Output of a DFT surrogate for known or invented materials (not calculations):

Fd-3m TiW(111) [bcc (111)] on P63mc MgTe(10-10), fit 2 | ML-r2SCAN+rVV10 with HSE06 band edges (remark: this method failed a lab check) | Schottky barrier to the conduction band: 1.17 eV
tetragonal AgAlS$_2$(101) grown on rhombohedral BiFeO$_3$(11-20) | ML-r2SCAN+rVV10 with HSE06 band edges | hole barrier from AgAlS$_2$ into BiFeO$_3$: 1.22 eV
Se (space group Fm-3m), dilute solid solution of silver | ML-DFT-r2SCAN | heat of solution with respect to the pure elemental solute: -0.11 eV
europium platinum arsenide EuPtAs (space group Pnma) | ML-DFT-r2SCAN | compression modulus: 96 GPa
Sc$_2$Te$_2$Se (space group Immm) | ML-r2SCAN+rVV10 | estimated electronic band gap: 0.26 eV
rhombohedral LiPb(10-11)/trigonal CaMg$_2$As$_2$(0001) contact, fit 3 | ML-r2SCAN+rVV10 with HSE06 band edges (remark: this method failed a lab check) | Schottky barrier to the conduction band: 0.90 eV
a-SiO$_2$/(Ga,Sn)O$_x$/a-HfO$_2$ (Ga:Sn = 75:25 in the interlayer) | ML-DFT-r2SCAN (remark: a learned potential made the glass; this method failed a lab check; the HfO2 is largely crystalline) | ΔV$_{th}$: 0.082 V
zirconium gallium antimonide Zr$_2$GaSb (space group P6$_3$/mmc), (10-11) face | ML-r2SCAN+rVV10 | WF: 3.96 eV
Pa$_3$TaGa$_4$Sn$_4$O$_{24}$ (space group P2$_1$) | ML-DFT (LDA) | compression modulus: 205 GPa
YPaOs (space group Pnma) | ML-DFT-r2SCAN | enthalpy of formation: -0.32 eV/atom
Ir$_2$P$_2$O$_7$ (space group P1) | ML-DFT-HSE06 | high-frequency relative permittivity: 3.98
strontium tungsten nitride Sr$_3$WN$_4$ (space group P-43m), (110) face | ML-DFT-r2SCAN | IP: 2.34 eV
amorphous lanthanum aluminum silicon oxynitride (La$_{0.42}$Al$_{0.4}$Si$_{0.18}$O$_{0.968}$N$_{0.415}$) | ML-DFT-r2SCAN (remark: a learned potential made the glass) | ε$_s$: 16.7
mercury cadmium antimonide HgCdSb$_2$ (space group P2$_1$2$_1$2$_1$) | ML-DFT-HSE06 | estimated electronic band gap: 0.35 eV
amorphous SiO2/HfO2 with an oxide layer of 50% Tb and 50% Tm | ML-DFT-r2SCAN (remark: a learned potential made the glass; this method failed a lab check; the HfO2 is largely crystalline) | ΔV$_{th}$: -0.329 V
Y-Zr-Pt compound YZr$_2$Pt$_2$ (space group I4cm) | ML-DFT-r2SCAN | plasma frequency ω$_p$: 3.35 eV